Surrogate-model predictions

- ferroelectric orthorhombic HfO₂, complex of Be in an interstitial position and interstitial O: surrogate DFT-HSE06 Eb (neutral defects, energy cost of separating the pair) 5.26 eV
- 4H-SiC, complex of a N atom occupying a C lattice site and Li in an interstitial position: surrogate DFT-HSE06 Eb (p-type limit, EF = Ev, energy cost of separating the pair) -0.47 eV